Machine-learning estimates, not calculations

* alpha-alumina, nearest-neighbor B_{Al}–Fe_{i} pair: ML-hybrid DFT (HSE06) complex binding energy for (B_{Al}–Fe_{i}) (q = +1) from B_{Al} (q = 0) + Fe_{i} (q = +1) (isolated defects minus complex) 0.94 eV
* IGZO (InGaZnO4) (P2/m), nearest-neighbor Ge_{Ga}–H_{i} pair, an ordered alloy: surrogate hybrid DFT (HSE06) complex binding energy for (Ge_{Ga}–H_{i}) (q = +2) from Ge_{Ga} (q = +1) + H_{i} (q = +1) (isolated defects minus complex) -0.33 eV
* 2H-MoS2 (P63/mmc), In on Mo's site next to interstitial Na: ML-hybrid DFT (HSE06) complex binding energy for (In_{Mo}–Na_{i}) (q = 0) from In_{Mo} (q = -1) + Na_{i} (q = +1) (isolated defects minus complex) 0.48 eV
* alpha-quartz SiO2 (P3221), Zn on Si's site next to a vacancy of Si: ML-hybrid DFT (HSE06) complex binding energy for (Zn_{Si}–V_{Si}) (q = -4) from Zn_{Si} (q = -2) + V_{Si} (q = -2) (isolated defects minus complex) -1.33 eV
* 4H-silicon carbide (P6_3mc), nearest-neighbor O_{Si}–F_{i} pair: surrogate hybrid DFT (HSE06) complex binding energy for (O_{Si}–F_{i}) (q = +1) from O_{Si} (q = +2) + F_{i} (q = -1) (isolated defects minus complex) 3.65 eV
* 2H-tungsten diselenide (P6_3/mmc), nearest-neighbor Ca_{W}–Sc_{W} pair: ML-predicted hybrid DFT (HSE06) complex binding energy for (Ca_{W}–Sc_{W}) (q = +1) from Ca_{W} (q = 0) + Sc_{W} (q = +1) (isolated defects minus complex) 1.56 eV
* cubic scandium oxide, nearest-neighbor In_{Sc}–Zn_{Sc} pair: ML-predicted hybrid DFT (HSE06) complex binding energy for (In_{Sc}–Zn_{Sc}) (q = 0) from In_{Sc} (q = 0) + Zn_{Sc} (q = 0) (isolated defects minus complex) 0.11 eV
* MgO (Fm-3m), As on Mg's site next to Li on Mg's site: estimated hybrid DFT (HSE06) complex binding energy for neutral defects (isolated defects minus complex) 5.17 eV